| crystal | space group | case | theory | remark | result |
|---|---|---|---|---|---|
| Sr(001) on SrO-ended SrTiO3(001) (cubic perovskite structure) | - | - | ML-r2SCAN+rVV10 | this method failed a lab check | reversible work per unit area to separate the interface into two free surfaces 1.06 J/m^2 |
| Be(NH2)I | Pmma | - | ML-r2SCAN+rVV10 | - | electron band mass 0.43 mₑ |
| amorphous silicon boron titanium zirconium oxide (Si0.56B0.21Ti0.15Zr0.08O1.895) | - | - | ML-r2SCAN+rVV10 | a learned potential made the glass | ΔE_form -2.97 eV/atom |
| BaTiO3/Sr0.5Pb0.5HfO3 on SrZr0.5Sn0.5O3(001) | - | - | an ML model of a dielectric-dependent hybrid+SOC | this method failed a lab check | conduction band offset ΔE_c (positive if lower in BaTiO3) 1.59 eV |
| UTa3Mo2Ir2Pd | P1 | Pd_i migration, path: the easiest | ML-r2SCAN on a learned potential's paths | - | diffusion barrier 0.56 eV |
| BaV6In3Pt3Rh15 | P-4 | - | ML-r2SCAN | - | plasma frequency ω_p 2.32 eV |
| Li4TeO5 (10-1) | C2/c | - | ML-r2SCAN | - | ionization potential (IP) 6.18 eV |
| TiN (001) bonded to Y2Si2O7 (110) | - | - | ML-r2SCAN+rVV10 with HSE06 band edges | - | E_c − E_F at the interface 1.72 eV |